Estimates from a network trained on simulations for materials that may not exist

Compound  Theory  Interface energy [J/m²]
CuZn contact to AlN(0001)  ML-r²SCAN  1.94